Compound; Theory; Wad (unrelaxed) [J m⁻²]
ML WSi2N4/Ga(010) interface; ML-r²SCAN+rVV10; 0.26